Rough figures, taken from calculations and perturbed at random.

Modelling Ge on Si's site next to Ti on Si's site in 4H-SiC (P63mc) with approximate HSE06, one finds that the binding energy (positive if they attract) (between neutral defects) is about 0.4 eV.
Using approximate HSE06, we find that the segregation energy (from the interior of Al0.25Ga0.75As) for In in place of Al or Ga at the interface of Al0.25Ga0.75As on GaAs(001) (1.56×10¹⁴ per cm²) is -0.07 eV.
With exchange and correlation described by approximate r2SCAN+rVV10 with HSE06 band edges, the conduction offset (film less substrate) for the lithium bromide (100) [Fm-3m]/zirconia(100) [P4₂/nmc] interface is about 0.77 eV.
With approximate r2SCAN+rVV10, the unrelaxed work of separation for 1L zirconium disulfide/titanium carbide (100) is 0.3 J/m².
Our approximate r2SCAN estimate of the migration barrier (along [0 0 1]) for interstitial Ag (Agᵢ) diffusion in ZrSiO₄ (I4₁/amd, zircon-type, q = +1) is about 0.38 eV.
